Co2SiO4 (#62), (210) surface / ML-r2SCAN+U / surface energy 1.1 J/m²
BaNdAlO4 (I4mm), (112) surface / ML-r2SCAN meta-GGA / surface energy 1.2 J/m²
Ba3MgSi2 (#72), (120) surface / ML-r2SCAN meta-GGA / surface energy 0.5 J/m²
BaFe2GeSe6 (P32), (02-21) surface / ML-r2SCAN+rVV10 / surface energy 0.5 J/m²